Estimates for ideal, clean interfaces

Pm-3n Nb3Au(111) on P63/mmc Li3P(10-10)
functional: ML-r²SCAN+rVV10
remark: this method failed a lab check: work of separation
work of interfacial separation: 2.08 J/m2

Immm LiC(101) on Pna21 ZnGeN2(100)
functional: ML-r²SCAN+rVV10
work of interfacial separation: 1.06 J/m2

NbRh3(110)/SrSnO3(001) stack
functional: ML-r²SCAN+rVV10
remark: this method failed a lab check: work of separation
work of interfacial separation: 2.84 J/m2

Ru2Si(010)/TiN(100) stack
functional: ML-r²SCAN+rVV10
work of interfacial separation: 2.95 J/m2

Ag3Sn(021)/TlAgTe(101) stack
functional: ML-r²SCAN+rVV10
remark: this method failed a lab check: work of separation
work of interfacial separation: 0.87 J/m2

HfRu(100)/RuSi(100) stack
functional: ML-r²SCAN+rVV10
remark: this method failed a lab check: work of separation
work of interfacial separation: 5.2 J/m2

Sn(110)/KNdTe2(10-11) stack
functional: ML-r²SCAN+rVV10
remark: this method failed a lab check: work of separation
work of interfacial separation: 0.48 J/m2

WSi2(001)/NiSb(10-10) stack
functional: ML-r²SCAN+rVV10
work of interfacial separation: 1.63 J/m2

Pd4Se(100)/Bi2SiO5(100) stack
functional: ML-r²SCAN+rVV10
remark: this method failed a lab check: work of separation
work of interfacial separation: 1.73 J/m2

Ca2Sn(100)/HoN(100) stack
functional: ML-r²SCAN+rVV10
work of interfacial separation: 0.95 J/m2

tetragonal GeO2(110)/PbS(100) stack
functional: ML-r²SCAN+rVV10
work of interfacial separation: 0.49 J/m2

TiIr3(111)/Lu(0001) stack
functional: ML-r²SCAN+rVV10
work of interfacial separation: 4.57 J/m2